According to ML-r²SCAN, a (101̄7)-oriented surface of Mg₄C₃ (R3̄m) has a vacuum work function of 3.26 eV.

According to ML-r²SCAN, the a-SiO₂/a-HfO₂ interface with La–Lu oxide interlayer (cation ratio 50:50, total cation dose 10.9×10¹⁴ cm⁻²) (remark: a learned potential made the glass; this method failed a lab check; the HfO2 is largely crystalline) has a Vt shift of -0.449 V.

According to ML-r²SCAN, amorphous Si48Al43La9 oxynitride with 39% N (remark: a learned potential made the glass) has a ΔEf of -2.30 eV per atom.

According to ML-r²SCAN, La₂IrSn₃ (Cm) has a plasma energy ħω_p of 2.54 eV.